# Surrogate-model predictions (not simulated directly)

- Rb2ZnSnTe4 in I-42m, (110) surface, from the bulk band edges: ML-HSE06 ionisation energy 3.47 eV
- NaCrV2O7 in C2, (150) surface, from the bulk band edges: ML-HSE06 ionisation energy 8.05 eV
- Ga6Si13Ge2 in I41/a, (001) surface, from the bulk band edges: ML-HSE06 ionisation energy 4.91 eV
- C20H26MnIn4O12Cu2 (011) surface in No. 2, from the bulk band edges: ML-HSE06 ionisation energy 6.14 eV
- CaY4Ge3S10O3 in Pnma, (001) surface, from the bulk band edges: ML-r²SCAN ionisation energy 6.54 eV
- BaFeLa2S5 (102) surface in No. 140, from the bulk band edges: ML-r²SCAN ionisation energy 4.22 eV
- O4Sr2V (111) surface in No. 55, from the bulk band edges: ML-r2SCAN+U ionisation energy 3.29 eV
- TlLuS2 in R-3m, (01-18) surface, from the bulk band edges: ML-HSE06 ionisation energy 4.76 eV
- Ca2Hg6Ni3Te11 (001) surface in No. 19, from the bulk band edges: ML-HSE06 ionisation energy 5.46 eV
- LiNb3O8 in P21/c, (001) surface, from the bulk band edges: ML-r²SCAN ionisation energy 9.03 eV
- strontium selenide (SrSe) in No. 225, (331) surface plane, from the bulk band edges: ML-r2SCAN+rVV10 ionisation energy 4.78 eV
- O12Rb2TeW3 (10-10) surface in No. 159, from the bulk band edges: ML-HSE06 ionisation energy 7.96 eV
- lithium manganese sulfate (Li2Mn(SO4)2) in No. 15, (021) surface plane, from the bulk band edges: ML-HSE06 ionisation energy 7.85 eV
- PSbSnZn (010) surface in No. 9, from the bulk band edges: ML-HSE06 ionisation energy 4.95 eV
- Na2CuP2O7 in C2/c, (011) surface, from the bulk band edges: ML-HSE06 ionisation energy 7.51 eV
- calcium tungsten oxide (CaWO4) in No. 14, (10-1) surface plane, from the bulk band edges: ML-r²SCAN ionisation energy 7.52 eV
- As4Br2Hg3O12 (11-20) surface in No. 164, from the bulk band edges: ML-r²SCAN ionisation energy 7.47 eV
- La3Rb4S8Y (0001) surface in No. 166, from the bulk band edges: ML-r2SCAN+rVV10 ionisation energy 2.28 eV
- Ga2Mn2S5 (01-14) surface in No. 164, from the bulk band edges: ML-HSE06 ionisation energy 5.45 eV
- AlNaS4Zn2 (102) surface in No. 121, from the bulk band edges: ML-HSE06 ionisation energy 6.66 eV
- yttrium pyrosilicate (Y2Si2O7) in No. 14, (10-2) surface plane, from the bulk band edges: ML-HSE06 ionisation energy 7.82 eV
- CdSSeZn (11-20) surface in No. 156, from the bulk band edges: ML-r²SCAN ionisation energy 5.92 eV
- Al3As2NaSe2 (001) surface in No. 115, from the bulk band edges: ML-HSE06 ionisation energy 3.37 eV
- ordered Hg0.5Zn0.5Te (102) surface in No. 122, from the bulk band edges: ML-HSE06 ionisation energy 5.43 eV